ML estimates for materials that may not exist (not first-principles results).

ML-DFT-r2SCAN run on Mo2C on Si(001), with segregated As finished: interface energy = 1.2 J/m²
ML-DFT-r2SCAN run on ErH2/InGaP2(001) interface finished: interface energy = -0.4 J/m²
ML-DFT-r2SCAN run on NiZn/GaSb(001) interface finished: interface energy = 0.8 J/m²
ML-DFT-r2SCAN run on ZrNi2Ga/InGaP2(001) interface finished: interface energy = 0.0 J/m²
ML-DFT-r2SCAN run on YRh/Si(111) interface finished: interface energy = -0.5 J/m²
ML-DFT-r2SCAN run on TaPd3 on H-terminated diamond(001) finished: interface energy = 1.9 J/m²
ML-DFT-r2SCAN run on HfRh3/AlN(000-1) interface finished: interface energy = 2.0 J/m²
ML-DFT-r2SCAN run on YGa2/InAs(001) interface finished: interface energy = 0.0 J/m²
ML-DFT-r2SCAN run on ZrCr2/AlN(10-10) interface finished: interface energy = 2.0 J/m²
ML-DFT-r2SCAN run on NbSn2/Cd2SeTe(001) interface finished: interface energy = 0.7 J/m²
ML-DFT-r2SCAN run on Lu/Ga2AsSb(001) interface finished: interface energy = -3.0 J/m²
ML-DFT-r2SCAN run on Sc5Pb3/GaSb(001) interface finished: interface energy = -0.5 J/m²